Machine-learning estimates, not calculations

## m-HfO2, single As atom replacing Hf in the first coordination shell of the Li-on-Hf substitution
ML-estimated HSE06 results
binding energy with pair and constituents neutral: 3.3 eV

## SiC (P63mc), Hf_C–V_C complex carrying total charge +2, 4H
estimated r2SCAN results
kinetic barrier to long-range diffusion: 6.17 eV